Neural-network predictions (not simulated directly)

tetragonal HgNi₂O₂ [I4₁/amd] | ML-r²SCAN | cohesive energy E_c: 3.59 eV/atom
InAlP (In fraction 0.625)/GaP heterojunction (substrate: In₀.₂₅Ga₀.₇₅As(001)) | ML-HSE06 with spin–orbit coupling | predicted energy gap of In₀.₆₂₅Al₀.₃₇₅P: 2.19 eV
monoclinic InP₂IO₈ [C2/m] | ML-r²SCAN | m_dh*: 7.4 m₀
tetragonal Y₃Ti₂In₅Cu₆Sn₃Rh₄ [P4/nmm] | ML-r²SCAN | R at λ = 550 nm: 50.8 %
monoclinic Na₄FeN₃ [C2/c] | ML-r²SCAN | r2SCAN band gap before spin-orbit correction: 0.74 eV
monoclinic VP₂O₇ [C2/c] | ML-r²SCAN+U shifted to the HSE06 gap | real refractive index (589 nm): 1.70
trigonal AlSn₇BTe₁₀ [P-31m] | ML-r²SCAN+rVV10 | average volume per atom: 31.5 A^3/atom
monoclinic Co₂Ni₂Ir [C2/m] | ML-r²SCAN | imaginary dielectric function ε_2 (interband only) at 5 eV: 5.91
tetragonal Y₂Mn₃ZnCo₄Ir₄ [P-4m2] | ML-r²SCAN | lightness (L*): 79.2
monoclinic K₃Cr₂BiO₆ [C2/m] | ML-r²SCAN | atomisation energy per atom including spin-orbit effects: 4.27 eV/atom
tetragonal HfMg₄Ru₅ [P4/mmm] | ML-r²SCAN | elastic stiffness C13: 98 GPa
Tl2YBiCl8 [P2/m] | ML-r²SCAN+rVV10 shifted to the HSE06 gap | long-wavelength refractive-index anisotropy: 0.056